At the ML-r2SCAN+rVV10 with HSE06 band edges level, the CuAu(101)/MgCO3(10−14) interface shows a barrier height Φ_Bn of 3.1 eV.
At the ML-r2SCAN+rVV10 with HSE06 band edges level, the Ti(0001)/LiNbO3(11−20) interface shows a barrier height Φ_Bn of 0.7 eV.
According to ML-r2SCAN+rVV10 with HSE06 band edges, Cd(0001) on Si3N4(10−10) (β-silicon nitride structure) has a barrier height Φ_Bn of 3.5 eV.
At the ML-r2SCAN+rVV10 with HSE06 band edges level, the Ni(111)/Bi2O3(010) interface shows a barrier height Φ_Bn of 1.3 eV.
According to ML-r2SCAN+rVV10 with HSE06 band edges, the TiAl(101)/α-silicon nitride-structured Si3N4(10−10) interface has a barrier height Φ_Bn of 3.5 eV.
According to ML-r2SCAN+rVV10 with HSE06 band edges, the Sb(0001)/Y2O3(110) interface has a barrier height Φ_Bn of 3.2 eV.
At the ML-r2SCAN+rVV10 with HSE06 band edges level, Pd(001) on B2O3(01−11) (trigonal boria structure) shows a barrier height Φ_Bn of 3.6 eV.
At the ML-r2SCAN+rVV10 with HSE06 band edges level, the Co(0001)/α-silicon nitride-structured Si3N4(10−10) interface shows a barrier height Φ_Bn of 4.0 eV.
At the ML-r2SCAN+rVV10 with HSE06 band edges level, the Pt3Sn(111)/polar orthorhombic hafnia-structured HfO2(100) interface shows a barrier height Φ_Bn of 2.3 eV.
According to ML-r2SCAN+rVV10 with HSE06 band edges, W(110) on Sc2Si2O7(110) (thortveitite structure) has a barrier height Φ_Bn of 1.7 eV.
At the ML-r2SCAN+rVV10 with HSE06 band edges level, Pt(001) on Ca-ended CaTiO3(010) (orthorhombic perovskite structure) shows a barrier height Φ_Bn of 1.5 eV.
According to ML-r2SCAN+rVV10 with HSE06 band edges, the Ti(0001)/BaO-terminated BaTiO3(001) interface has a barrier height Φ_Bn of 0.0 eV.